Estimated by a model fitted to DFT

## R-3m Sb(0001) on Fm-3m TiC(100)
estimated r²SCAN+rVV10 results
work of separation (WoS): 0.7 J/m2

## P-3m1 Ag2BaS2 (10-11)/Fm-3m PbS (100)
estimated r²SCAN+rVV10 results
work of separation (WoS): 0.7 J/m2

## Fm-3m Rh2P (110)/Cmcm TaB (001)
estimated r²SCAN+rVV10 results
work of separation (WoS): 4 J/m2

## F-43m VFeSb (100)/I-42d MgGeP2 (001)
estimated r²SCAN+rVV10 results
work of separation (WoS): 2.4 J/m2

## C2/m Ni3Sn4 (001)/P-3m1 Ag2F (10-10)
estimated r²SCAN+rVV10 results
work of separation (WoS): 1.7 J/m2

## P-43n Ag3PO4 (110)/Fddd Sc2Te3 (001)
estimated r²SCAN+rVV10 results
work of separation (WoS): 1.2 J/m2

## P-31m Ta2N(0001) on I4/mmm TiGa3(001)
estimated r²SCAN+rVV10 results
work of separation (WoS): 4.7 J/m2

## P6/mmm NbAu2 (10-11)/P-31m PbSb2O6 (10-12)
estimated r²SCAN+rVV10 results
remark: this method failed a lab check: work of separation
work of separation (WoS): 2.1 J/m2

## I4/mmm Mn3Ga (001)/F-43m AlSb (110)
estimated r²SCAN+rVV10 results
remark: this method failed a lab check: work of separation
work of separation (WoS): 2 J/m2

## Cmcm TaB (010)/P6/mmm LaZn5 (11-21)
estimated r²SCAN+rVV10 results
work of separation (WoS): 3.5 J/m2

## Pnma BaBr2 (100)/Fmmm Cs2P3 (001)
estimated r²SCAN+rVV10 results
work of separation (WoS): 0.2 J/m2

## Pbcn V2C (110)/P-3m1 Ti2O (01-11)
estimated r²SCAN+rVV10 results
work of separation (WoS): 3.6 J/m2